* Y8As3PSe3 (R-3m): ML-r2SCAN+rVV10 ΔE$_{f}$ -1.82 eV atom⁻¹
* Pd$_{2}$Y$_{3}$Ge$_{4}$ (C2/m, #12): ML-r2SCAN estimated E$_{g}$ 0.00 eV